These calculated values have been blurred a little, so none is exact.

The approximate r2SCAN+rVV10 with HSE06 band edges result for the conduction offset (film less substrate) of tetragonal PdS(110) on a cubic Li<sub>2</sub>AgSb(110) substrate is about -0.9 eV.
The hole barrier obtained with approximate r2SCAN with HSE06 band edges for the YPt<sub>3</sub>/GaAs(110) contact (remark: this method failed its lab check) is about 0.2 eV.
Entry for vacancy-mediated boron diffusion on the yttrium sublattice in bixbyite yttrium oxide (charge state -3): approximate DFT-HSE06 top of the highest hop in which the guest moves = 2.54 eV.
The approximate DFT-r2SCAN data give the transition level above valence band (0/-1) for a complex of a chlorine-for-carbon substitution and a vanadium-for-silicon substitution in 4H-silicon carbide as about 2.38 eV.
In the approximate PBE0 description of the Li<sub>Zn</sub>–V<sub>Zn</sub> center in ZnO (zinc oxide), the transition level above valence band (-2/-3) is about 1.93 eV.
In the case of platinum hopping between interstitial positions in θ-alumina (charge state +2), the migration barrier (along [0 1 0]) from approximate DFT-HSE06 is 1.3 eV.
Approximate r2SCAN+rVV10 | 1L-MoSSe (S side down) supported on Ir(111) | unrelaxed work of separation | 1.99 J/m²
